Neural-network predictions.

When the (010) facet of monoclinic YFe<sub>2</sub>GaZr<sub>2</sub>N<sub>6</sub> [Cm, #8] is calculated with ML-DFT (r2SCAN), the ionization potential (IP) is 3.58 eV.
When diffusion of interstitial Na in rhombohedral Na<sub>2</sub>TaNbO<sub>6</sub> [R3, #146] (ion charge: 1, path: the easiest) is calculated with ML-r²SCAN on a learned potential's paths, the migration barrier is 0.54 eV.
When HgHfO3 [R-3c] is calculated with ML-DFT (r2SCAN), the modulus of rigidity (G) is 81 GPa.
When a hafnium/O-terminated diamond (110) Schottky contact is calculated with ML-DFT (r2SCAN), the interfacial energy is -4.92 J m⁻².
When the O<sub>As</sub> defect in trigonal BaMg<sub>2</sub>As<sub>2</sub> [P-3m1, #164] is calculated with ML-hybrid DFT (HSE06) (remark: further charges may be stable), the (+/0) level relative to the valence band maximum is 1.49 eV.
When the GaSb<sub>0.375</sub>As<sub>0.625</sub>/Ga<sub>0.6875</sub>In<sub>0.3125</sub>As heterojunction, strained to AlAs<sub>0.625</sub>Sb<sub>0.375</sub> (001) is calculated with ML-HSE06 with spin–orbit coupling (remark: this method failed a lab check), the ΔE<sub>c</sub> (In<sub>0.3125</sub>Ga<sub>0.6875</sub>As relative to GaAs<sub>0.625</sub>Sb<sub>0.375</sub>) is -0.33 eV.
We ran ML-r²SCAN+rVV10 with HSE06 band edges on MoSSe monolayer (Se side down)/arsenic (01-12) (remark: this method failed a lab check) and found that its E<sub>c</sub> − E<sub>F</sub> at the interface is 0.83 eV.
When rhombohedral C<sub>3</sub>Sb<sub>5</sub>As [R-3m, #166] is calculated with ML-DFT (r2SCAN), the ρ(300 K) is 34.2 micro-ohm cm.
We ran ML-hybrid DFT (HSE06) on monoclinic AlB<sub>3</sub>O<sub>6</sub> [C2/c, #15] and found that its static k value is 5.79.
We ran ML-r²SCAN+rVV10 on Be2Ga2Se5 [P-3m1] and found that its mean κ<sub>lat</sub> at 300 K with no phonon–isotope scattering (r2SCAN phonon BTE) is 9.9 W/mK.
We ran ML-DFT (r2SCAN) on Sr7Cd9In9Cu4Sn2 [P-3] and found that its orientation-averaged linear expansion coefficient α(300 K) is 19.3 ×10⁻⁶ K⁻¹.
We ran ML-DFT (r2SCAN) on rhombohedral Y<sub>2</sub>Au<sub>3</sub>Cd<sub>3</sub> [R3m, #160] and found that its estimated VBM–CBM gap is 0.00 eV.
When the S<sub>C</sub> defect in trigonal BeAl<sub>2</sub>C<sub>2</sub> [P-3m1, #164] is calculated with ML-hybrid DFT (HSE06) (remark: further charges may be stable), the (+/0) level relative to the valence band maximum is 1.96 eV.
We ran ML-r²SCAN+rVV10 on beryllium (0001) on an Al-terminated aluminium diboride-type aluminum diboride (0001) substrate (remark: this method failed a lab check) and found that its interface separation energy is 2.41 J m⁻².
When the (211) facet of cubic Yb<sub>3</sub>Zn<sub>3</sub>Bi<sub>4</sub> [I-43d, #220] is calculated with ML-DFT (r2SCAN), the vacuum work function is 3.97 eV.
We ran ML-DFT (r2SCAN) on a dinickel silicide/InGaP<sub>2</sub> (110) Schottky contact and found that its interfacial energy is 1.26 J m⁻².
When the Cd<sub>0.75</sub>Zn<sub>0.25</sub>Se/Zn<sub>0.5</sub>Mg<sub>0.5</sub>Se<sub>0.5</sub>Te<sub>0.5</sub> heterojunction, strained to InP (001) is calculated with ML-HSE06 with spin–orbit coupling (remark: this method failed a lab check), the ΔE<sub>c</sub> (Zn<sub>0.5</sub>Mg<sub>0.5</sub>Se<sub>0.5</sub>Te<sub>0.5</sub> relative to Zn<sub>0.25</sub>Cd<sub>0.75</sub>Se) is 1.11 eV.
We ran ML-r²SCAN+rVV10 on trigonal CaAg<sub>2</sub>(CO<sub>3</sub>)<sub>2</sub> [P-3, #147] and found that its estimated VBM–CBM gap is 2.41 eV.
When Sc on amorphous Al2O3 with 4.5 O/nm² between them is calculated with ML-DFT (r2SCAN) (remark: a learned potential made the glass), the work of adhesion W<sub>ad</sub> for rigid separation is 3.55 J m⁻².
When the (010) facet of monoclinic BiF<sub>3</sub> [C2/c, #15] is calculated with ML-DFT (r2SCAN), the specific surface energy is 0.40 J m⁻².
We ran ML-DFT (r2SCAN) on Al5Ga24Co3Rh3 [P1] and found that its ω<sub>p</sub> is 2.95 eV.
We ran ML-r²SCAN+rVV10 on glassy 53TeO2-47SrO (mol%) (remark: a learned potential made the glass) and found that its Young's modulus E is 39.2 GPa.
We ran ML-DFT (r2SCAN) on the aluminum–tantalum anti-site defect pair in cubic Ba<sub>2</sub>AlTaO<sub>6</sub> [Fm-3m, #225] (charge: 0) and found that its antisite pair formation energy (nearby sites) is 1.42 eV.
We ran ML-DFT (r2SCAN) on the neutral V<sub>Zr</sub> defect in orthorhombic ordered Zr<sub>0.8</sub>Hf<sub>0.2</sub>N [Immm, #71] (Zr-rich conditions) and found that its defect formation energy is 2.31 eV.